Estimates for ideal, clean interfaces

| Compound | Method | Work of separation W_sep [J/m^2] |
|---|---|---|
| Fm-3m Al(111) on P-6m2 MoC(11-20) | surrogate r2SCAN+rVV10 | 3.87 |
| rhombohedral Sr2NI(11-20) grown on cubic CaF2(111) | surrogate r2SCAN+rVV10 | 0.45 |